Approximate values: calculated results with some random noise added.

What does approximate HSE06 give for the transition level below conduction band (+1/0) of Feᵢ in diamond cubic Si? about 0.62 eV.
For the Ge-on-Ga or Ge-on-In substitutional defect at the interface of In₀.₂₅Ga₀.₇₅As on (001) GaAs (areal density 1.56 × 10¹⁴ cm⁻²), the energy relative to the main interface site (in place of Ga, in the first atomic layer of GaAs) expected from approximate HSE06 is about 0.0 eV.
The table lists the approximate r²SCAN+rVV10 work of separation for the NbIr₃ (100) (Pm3̄m)/Cu₂CdSnS₄ (001) (I4̄2m) interface (remark: this method failed a lab check: work of separation) as 2.51 J/m².
Based on approximate HSE06, the migration barrier (in all three dimensions) for O hopping between interstitial positions in zinc blende ZnS (F4̄3m, -2 charge state) is estimated at 2.49 eV.
The predicted segregation energy (from the interior of In0.5Ga0.5As) for the Sb-on-As substitutional defect at the interface of In₀.₅Al₀.₅As on (001)-oriented In₀.₅Ga₀.₅As (areal density 1.44 × 10¹⁴ cm⁻²), using approximate r2SCAN, is 0.0 eV.
The approximate r2SCAN number for the energy relative to the main interface site (in place of Ge, in the first atomic layer of Ge) of Sb in place of Ge at the interface of GaAs on Ge(001) (1.55×10¹⁴ per cm²) is about 0.2 eV.
Within the approximate r2SCAN approximation, the energy relative to the main interface site (in place of Ge, in the first atomic layer of Ge) for the Ge/Si(110) heterostructure with an interfacial Ge or Si atom replaced by Se (areal density 1.59 × 10¹⁴ cm⁻²) takes the value about 0.1 eV.
The electron barrier from the first layer into the second for Hg0.5Mg0.5S/Hg0.125Zn0.875Se on InP(001), according to approximate HSE06+SOC, is 0.22 eV.
